## triclinic ordered K$_{0.5}$Rb$_{0.5}$NaCrO$_{4}$ (space group P$\bar{1}$, #2)
ML-r²SCAN results
highest infrared-active longitudinal optical mode frequency: 1011 cm⁻¹

## monoclinic magnesium platinum oxide (Mg$_{2}$Pt$_{3}$O$_{8}$) (space group C2/m, #12)
ML-r²SCAN results
highest infrared-active longitudinal optical mode frequency: 708 cm⁻¹

## Sm2CuSnSe2S2O16 (space group P-1)
ML-r2SCAN and HSE06 results
highest infrared-active longitudinal optical mode frequency: 1218 cm⁻¹

## orthorhombic potassium calcium hydride (K$_{2}$CaH$_{4}$) (space group Pnma, #62)
ML-r²SCAN results
highest infrared-active longitudinal optical mode frequency: 1178 cm⁻¹

## monoclinic C$_{18}$H$_{12}$P$_{6}$Y$_{4}$Mg (space group C2, #5)
ML-r2SCAN+rVV10 and r2SCAN results
highest infrared-active longitudinal optical mode frequency: 3039 cm⁻¹

## monoclinic Ba$_{2}$As$_{7}$Br (space group P2$_{1}$/m, #11)
ML-r2SCAN+rVV10 and r2SCAN results
highest infrared-active longitudinal optical mode frequency: 270 cm⁻¹

## tetragonal LaBiO$_{2}$Se (space group I4mm, #107)
ML-r²SCAN results
highest infrared-active longitudinal optical mode frequency: 505 cm⁻¹

## monoclinic molybdenum dysprosium oxide (Mo$_{2}$DyO$_{5}$) (space group C2/c, #15)
ML-r2SCAN+U and PBEsol+U results
highest infrared-active longitudinal optical mode frequency: 720 cm⁻¹

## Zn2MoO4(TeO3) (space group P21)
ML-r²SCAN results
highest infrared-active longitudinal optical mode frequency: 957 cm⁻¹

## rhombohedral K$_{3}$MgVBr$_{2}$O$_{4}$ (space group R$\bar{3}$c, #167)
ML-r2SCAN and r2SCAN+rVV10 results
highest infrared-active longitudinal optical mode frequency: 860 cm⁻¹

## orthorhombic rubidium iron palladium fluoride (RbFePdF$_{5}$) (space group Imma, #74)
ML-r2SCAN+U and HSE06 results
highest infrared-active longitudinal optical mode frequency: 581 cm⁻¹

## orthorhombic SrAgScTeSe$_{2}$ (space group Cmcm, #63)
ML-r2SCAN and r2SCAN+rVV10 results
highest infrared-active longitudinal optical mode frequency: 240 cm⁻¹